Estimates from a network trained on simulations for known or invented materials (not calculations):

With ML-r2SCAN, we obtain for intermetallic Cu5Ga4Pd2 (C2/m, #12) an imaginary dielectric function ε2(633 nm) of 16.6. With ML-r2SCAN, we obtain for La3Mg30NiPd9 (P-62m) a luminous transmittance T_lum for a 10 nm thin film of 32.0 %. With ML-r²SCAN+rVV10, we obtain for Mg15H15Br2Cu2N3O3 (P-1, #2) a bandgap pressure coefficient αP of 36 meV/GPa. Calculations on intermetallic Sc3NiGa (Fmmm, #69) with ML-r2SCAN yield a ρ·λ of 24.2 ×10⁻¹⁶ Ω m². With ML-r2SCAN, we obtain for U2TiC2 (P42/nnm) an ω_max of 620 cm-1. With ML-r2SCAN, we obtain for intermetallic Ti2MoPt (P4/mmm, #123) a perceptual lightness L* of 82.7. Calculations on the dysprosium iron cobalt boride DyFe2Co2B (Cmm2, #35) with ML-r2SCAN yield an imaginary part of the interband dielectric function at 1 eV of 41.9. With ML-r²SCAN+U, we obtain for Ir11NbO18 (P3) a density of 12.1 g/cc. With ML-r2SCAN, we obtain for Nb2Ru5GaB2 (P4/mbm) an absorptance averaged over the solar spectrum in the opaque limit of 45.7 %. Calculations on Hf2(CN2)N2 (P-3m1) with ML-r2SCAN yield a phonon free energy Fph(100 K) of 90.2 meV/atom. Calculations on AuAs4Te5 (I4/mmm) with ML-r²SCAN+rVV10 yield a lowest plasmon energy of 13.0 eV. With ML-r2SCAN, we obtain for intermetallic Cu8Ru3 (C2/m, #12) a maximum plasma frequency of 4.77 eV. With ML-r2SCAN, we obtain for MoCo8Cr2VZr2 (P-3m1, #164) a mean-field critical temperature of 1022 K. With ML-r²SCAN+rVV10 shifted to the HSE06 gap, we obtain for PdK2As2Se6 (P-3, #147) an estimated absorption edge offset above Eg of 0.339 eV. Calculations on LaNi2Ga (R-3m) with ML-r2SCAN yield an average volume per atom of 18.4 Å^3/atom. Calculations on Ca2Co4Si3Pt5C (I4/mmm, #139) with ML-r2SCAN yield a C13 of 123 GPa. With ML-r2SCAN, we obtain for Ca2Sc2Ge3Se8 (P21) (at 300 K) a percentage of lattice thermal conductivity from wave-like tunnelling of 28.3. Calculations on the titanium boride TiB12 (Fm-3m, #225) with ML-r2SCAN yield a lowest plasmon energy of 4.2 eV. With ML-r²SCAN+rVV10 with HSE06 band edges, we obtain for Ga7Te10(01-12) covered by AlInN2(110) [wurtzite (10-10)] a ΔEc (AlInN2 relative to Ga7Te10) of -0.36 eV. Calculations on the barium rhodium copper antimonide Ba2RhCuSb2 (P-6m2, #187) with ML-r²SCAN+rVV10 yield a lowest plasmon energy of 10.7 eV. With ML-r2SCAN, we obtain for intermetallic Fe6ZnSn (Cmce, #64) a magnetic moment of 1.937 μ_B/atom. Calculations on Hf2TiCoC (Cmme) with ML-r2SCAN yield an imaginary part of the interband dielectric function at 0.5 eV of 47. Calculations on a-Ti0.59Hf0.3Al0.11O1.95 with ML-r²SCAN+rVV10 (remark: a learned potential made the glass) yield an average nearest-neighbor bond length of 1.988 Å. Calculations on P42/mnm TiO2(110) on Fm-3m CdO(100) with ML-r²SCAN+rVV10 yield a potential step due to the interface dipole of 1.60 eV.